- trigonal Cs2Ge2PoSO3F2 (P3m1, #156): ML-r²SCAN estimated band-gap energy 1.7 eV